# Output of a DFT surrogate for possibly hypothetical materials (not simulated directly)

With ML-r2SCAN+rVV10 with HSE06 band edges, we obtain for a tantalum monoboride (001)/beryllium oxide (0001)A stack (remark: this method failed a lab check) an electron injection barrier of 4.56 eV. With ML-HSE06, we obtain for CsLi4MgH7 (P63mc) an estimated energy band gap of 4.61 eV.